CoAlGa (space group Amm2); ML-DFT (r2SCAN); L* (CIELAB colour): 70.1
RhMgAl₄ (space group I4₁/amd); ML-DFT (r2SCAN); L* (CIELAB colour): 79.1